Machine-learning estimates, not calculations

{"compound": "3C-SiC", "space_group": "F-43m", "system": "N atom occupying a C site paired with Zn on the C site", "method": "estimated HSE06", "remark": "shallow levels aren't counted", "transition level for +1/0 relative to the VBM [eV]": 0.69}
{"compound": "monoclinic HfO2", "system": "K at a Hf site next to Mg on the Hf site", "method": "ML-estimated HSE06", "remark": "shallow levels aren't counted", "thermodynamic charge transition level (-1/-3) from the valence band [eV]": 1.67}